Estimates for ideal, clean interfaces

{"compound": "cubic BaNbO3 (100)/tetragonal CaHBr (001)", "method": "surrogate r2SCAN+rVV10", "remark": "this method failed a lab check: work of separation", "W_sep [J/m2]": 0.6}
{"compound": "I4/mcm Ta5Si3(110) on Pm-3n W(110)", "method": "surrogate r2SCAN+rVV10", "W_sep [J/m2]": 5.8}
{"compound": "Pm-3m TiRu(110) on P-3m1 CaCd2As2(0001)", "method": "surrogate r2SCAN+rVV10", "remark": "this method failed a lab check: work of separation", "W_sep [J/m2]": 1.9}
{"compound": "cubic ZrB12 (110)/tetragonal AlInAs2 (100) [zincblende (110)]", "method": "surrogate r2SCAN+rVV10", "remark": "this method failed a lab check: work of separation", "W_sep [J/m2]": 2}
{"compound": "orthorhombic BiGaO3 (001)/orthorhombic TcP3 (100)", "method": "surrogate r2SCAN+rVV10", "W_sep [J/m2]": 1.1}
{"compound": "Fm-3m Cu(111) on Pm-3m NbIr3(111)", "method": "surrogate r2SCAN+rVV10", "W_sep [J/m2]": 4}
{"compound": "cubic GaN (111)A/tetragonal HfO2 (101)", "method": "surrogate r2SCAN+rVV10", "W_sep [J/m2]": 2.2}
{"compound": "tetragonal TiSb2 (101)/cubic ErSb (100)", "method": "surrogate r2SCAN+rVV10", "W_sep [J/m2]": 1}
{"compound": "R32 Ni3Se2(01-12) on Im-3m Fe(100)", "method": "surrogate r2SCAN+rVV10", "W_sep [J/m2]": 2.4}
{"compound": "R-3m AgInO2(01-12) on I41/a ZrGeO4(112)", "method": "surrogate r2SCAN+rVV10", "W_sep [J/m2]": 1.5}
{"compound": "Pm-3m MgPd(111) on P63mc MgTe(10-10)", "method": "surrogate r2SCAN+rVV10", "remark": "this method failed a lab check: work of separation", "W_sep [J/m2]": 1.5}
{"compound": "hexagonal WS2 (0001)/tetragonal CuGaS2 (103)", "method": "surrogate r2SCAN+rVV10", "W_sep [J/m2]": 0.3}